crystal; symmetry; system; method; remark; result
monoclinic Nd6InGaCo2S14; #11; temperature: 300; ML-DFT-r2SCAN; -; mean lattice thermal conductivity with one isotope of each element at 300 K by the Boltzmann equation in r2SCAN 1.17 W/(m K)
Lu3RhO6; R-3; neutral O vacancy, O-rich; ML-DFT-r2SCAN; -; formation energy 4.47 eV
YIr2 in contact with SiGe (110); -; -; ML-DFT-r2SCAN; -; interface energy 0.09 J/m²
Sr (111) coating on PbO (001); -; -; ML-r²SCAN+rVV10; this method failed a lab check; work of separation 0.40 J/m²
Ca15GeSe6S10; Im-3m; O on S's site; an ML model of the study of a defect (r²SCAN+rVV10, against HSE06's band edges, with one trapped carrier's self-interaction removed); further charges may be stable; defect's formation energy in mid-gap, under the growth that favours it 1.42 eV
solid solution of technetium in nickel at a temperature of 800 K; -; -; ML-DFT-r2SCAN; -; free energy of segregation to grain boundaries -0.22 eV
tetragonal CaIrPt4AuSn; #123; (112) slab; ML-RPBE; -; adsorption energy of H by RPBE -0.59 eV
orthorhombic PtSn3O5; #65; -; ML-DFT-HSE06; -; predicted band gap 0.00 eV